Al2 In5 La1 Sc4 [P4/mmm] by ML-r²SCAN => reflectance (550 nm) 56.1 %
Al2 Ca1 Cu1 Pd1 [I-4m2] by ML-r²SCAN => reflectance (550 nm) 75.0 %
Ga1 Sb2 Sc1 [Pm] by ML-r²SCAN => reflectance (550 nm) 54.6 %
Ba2Zr5Ni4Sn2Sb6 [Cm] by ML-r²SCAN => reflectance (550 nm) 45.2 %
N1 Sc1 Zn1 [Pbcm] by ML-r²SCAN => reflectance (550 nm) 37.5 %
In1 Pd4 Pr1 [F-43m] by ML-r²SCAN => reflectance (550 nm) 60.0 %
Mg12AlIn2Pt13 [Immm] by ML-r²SCAN => reflectance (550 nm) 60.2 %
B2 In1 Sc4 Ta1 [P-6m2] by ML-r²SCAN => reflectance (550 nm) 48.2 %
Ge2 Mg3 Sc3 [P-62m] by ML-r²SCAN => reflectance (550 nm) 53.2 %
P2 Ru2 Zr1 [I4/mmm] by ML-r²SCAN => reflectance (550 nm) 47.6 %
Al14 Rh4 Ru1 Sb4 Sr2 [P21/m] by ML-r²SCAN => reflectance (550 nm) 46.8 %
Ag1 Hf1 V1 [Imma] by ML-r²SCAN => reflectance (550 nm) 58.0 %
Mo1 Pt2 V1 [P4/mmm] by ML-r²SCAN => reflectance (550 nm) 63.5 %
Ag1 Al1 Nb1 Sr1 [R3m] by ML-r2SCAN+rVV10 => reflectance (550 nm) 50.4 %
Al12 In2 Pt3 Rh1 Si6 [Pmc21] by ML-r²SCAN => reflectance (550 nm) 55.7 %
La3AuCu3 [Ama2] by ML-r²SCAN => reflectance (550 nm) 56.1 %